None of the values below was calculated or measured; each is a machine-learned estimate of what the named method would yield. Some random noise has been added.

For the 1NN complex of Ba substituting for Ge with substitutional Sr in germanium, estimated HSE06 gives the binding energy (neutral pair relative to its separate neutral parts, positive if bound) as about 2.0 eV.
With exchange and correlation described by estimated r2SCAN, the segregation energy per dopant atom for S at a site normally held by Si at the plane of contact between Ti5Sn3 and Si(001) (remark: an idealized interface) is -2.86 eV.
Here the relaxed work of adhesion for an interface holding 6.1 atoms/nm² of Mg between Ir(111) and scheelite-type CaWO4(001) (remark: this method failed a lab check: a work of adhesion's change between two substrates) is given by estimated r2SCAN+rVV10 as 1.2 J/m².
The estimated r2SCAN bulk-to-interface segregation energy for interstitial Al at the boundary between Si(111) and a film of ScPt3 (relaxed from COD 1523300) (remark: an idealized interface) is -3.4 eV.
Estimated HSE06 | the Ti interstitial and F on the As sublattice side by side in In0.5Ga0.5As, with In and Ga in alternate (001) planes (the real alloy is mostly random) (remark: all defects neutral) | pairwise binding energy | 1.62 eV
Estimated HSE06 predicts the defect-pair binding energy for interstitial Pt next to the Sb_Ce substitutional defect in fluorite CeO2 (remark: all defects neutral) to be about 2.9 eV.
In estimated HSE06, the complex binding energy (sum of the two neutral formation energies minus that of the neutral pair) associated with the first-neighbour pair formed by one Fe atom in an interstitial position and a single Mn interstitial in Si (Fd-3m) is 0.90 eV.
Our estimated HSE06 estimate of the capture energy (drop in energy on adding one neutral interstitial to the neutral cluster) for the W interstitial attached to a vacancy decorated with three Ge on adjacent substitutional sites in Si (Fd-3m) is 2.86 eV.
Note on the nearest-neighbour pair of a single Cu adatom and one Te atom in place of a host Se atom in monolayer MoSe2: neutral-pair binding energy (positive when the pair is more stable than its separate neutral parts) with estimated HSE06 is about 0.5 eV.
For the interfacial work of separation (both surfaces relaxed, impurity retained by the one that binds it more strongly) for W2C(111) (ζ-Fe2N structure) covered first with H at 12.2 atoms per nm² and then with Cu(001) (remark: this method has passed no lab check, and failed one on pairs that react), the estimated r2SCAN+rVV10 value is 2.47 J/m2.
